# Surrogate-model predictions for known or invented materials (not first-principles results)

Q: What does ML-r2SCAN meta-GGA give for monoclinic Y₁₄MnCoGe₇Rh₁₆ (space group C2/c)?
A: The estimated Eg is 0.00 eV.

Q: What does ML-r2SCAN+rVV10 give for trigonal BiCaKBr₆ (space group P312)?
A: The average electron effective mass is 1.35 m₀.

Task: estimate the ML-r2SCAN+rVV10 with HSE06 band edges result for a Zn antisite on the Sn site (ZnSn) in orthorhombic Sn₂Zn₂As₃P (space group P222₁) (growth conditions giving the lowest defect formation energy) (remark: further charges may be stable).
Answer: ΔHf (EF = E_VBM + Eg/2) 0.57 eV

Task: estimate the ML-HSE06 hybrid DFT result for amorphous Si-Sr-Y-O-N (cation ratio Si:Sr:Y = 57:39:4, N/(N+O) = 0.31) (remark: a learned potential made the glass).
Answer: estimated band gap including tail states 4.07 eV